ML-r2SCAN predicts that AgZn2InS4 in I-42m, No. 121 (at T = 300 K) has a frequency below which heat is carried (90%) of 96 cm-1.
ML-r2SCAN+rVV10 gives Sr3InAs3 in Pnma, No. 62 (at T = 300 K) a frequency below which heat is carried (90%) of 104 cm-1.
ML-r2SCAN gives Cs2KAl12H13 in R3m, No. 160 (at T = 300 K) a frequency below which heat is carried (90%) of 99 cm-1.
ML-r2SCAN+U predicts that Li6Mn15In4Rh7O48 in P6_3/mmc, No. 194 (at T = 300 K) has a frequency below which heat is carried (90%) of 164 cm-1.
ML-r2SCAN gives Cu2CdSiTe3O in Cm, No. 8 (at T = 300 K) a frequency below which heat is carried (90%) of 67.4 cm-1.
ML-r2SCAN gives Eu7Br2F12 in R-3m, No. 166 (at T = 300 K) a frequency below which heat is carried (90%) of 105 cm-1.
ML-r2SCAN gives Ni2Mg(PO4)2 in P1, No. 1 (at T = 300 K) a frequency below which heat is carried (90%) of 158 cm-1.
ML-r2SCAN+rVV10 gives WSnS4 in P-6m2, No. 187 (at T = 300 K) a frequency below which heat is carried (90%) of 130 cm-1.
ML-r2SCAN predicts that Ba5V4O15 in P-3m1 (at 300 K) has a frequency below which heat is carried (90%) of 251 cm-1.
ML-r2SCAN gives BaBiF5 in Pbcm, No. 57 (at T = 300 K) a frequency below which heat is carried (90%) of 198 cm-1.
ML-r2SCAN+rVV10 predicts that Sr8In4Ga4Te15Se5 in C2/m (at 300 K) has a frequency below which heat is carried (90%) of 74.1 cm-1.
ML-r2SCAN gives KCaLuP2O8 in P-1, No. 2 (at T = 300 K) a frequency below which heat is carried (90%) of 177 cm-1.
ML-r2SCAN gives Sm2SiO5 in Pnma, No. 62 (at T = 300 K) a frequency below which heat is carried (90%) of 142 cm-1.
ML-r2SCAN gives LiBeN in P4/nmm, No. 129 (at T = 300 K) a frequency below which heat is carried (90%) of 506 cm-1.
ML-r2SCAN gives MgGe2O5 in P3_1, No. 144 (at T = 300 K) a frequency below which heat is carried (90%) of 166 cm-1.
ML-r2SCAN+U gives Fe2NiRu3O9 in Cc, No. 9 (at T = 300 K) a frequency below which heat is carried (90%) of 153 cm-1.
ML-r2SCAN predicts that KMnP in P4/nmm (at 300 K) has a frequency below which heat is carried (90%) of 140 cm-1.
ML-r2SCAN+U predicts that NiTiTeO6 in P4_2nm, No. 102 (at T = 300 K) has a frequency below which heat is carried (90%) of 193 cm-1.
ML-r2SCAN gives Pr5Si2O8(SeO3)3F in P-1 (at 300 K) a frequency below which heat is carried (90%) of 144 cm-1.
ML-r2SCAN gives Ca2GaSbO6 in R3 (at 300 K) a frequency below which heat is carried (90%) of 208 cm-1.
ML-r2SCAN gives CsCuBV2O8 in P-1 (at 300 K) a frequency below which heat is carried (90%) of 409 cm-1.
ML-r2SCAN+U predicts that Y2FeSbO7 in Imma, No. 74 (at T = 300 K) has a frequency below which heat is carried (90%) of 291 cm-1.
ML-r2SCAN+U gives Y2MnVO6 in P21/c (at 300 K) a frequency below which heat is carried (90%) of 218 cm-1.
ML-r2SCAN gives Sc6SeO12 in R-3, No. 148 (at T = 300 K) a frequency below which heat is carried (90%) of 230 cm-1.
ML-r2SCAN predicts that Ba3ZnCdTe4S in P-1, No. 2 (at T = 300 K) has a frequency below which heat is carried (90%) of 71.2 cm-1.
ML-r2SCAN predicts that Ba2Sr6Ca3ZnRh4O24 in P-1 (at 300 K) has a frequency below which heat is carried (90%) of 246 cm-1.
ML-r2SCAN predicts that CsZnLaP2O8 in P-1 (at 300 K) has a frequency below which heat is carried (90%) of 143 cm-1.
ML-r2SCAN gives BeGaAlO4 in Pnma, No. 62 (at T = 300 K) a frequency below which heat is carried (90%) of 237 cm-1.
ML-r2SCAN predicts that LaYMgO4 in P2_12_12_1, No. 19 (at T = 300 K) has a frequency below which heat is carried (90%) of 150 cm-1.
ML-r2SCAN+rVV10 gives MgAl4SiP6 in I212121 (at 300 K) a frequency below which heat is carried (90%) of 177 cm-1.
ML-r2SCAN predicts that VCu2Ni2PO8 in I-42m, No. 121 (at T = 300 K) has a frequency below which heat is carried (90%) of 202 cm-1.
ML-r2SCAN gives Rb3SeF7 in P4/mbm, No. 127 (at T = 300 K) a frequency below which heat is carried (90%) of 187 cm-1.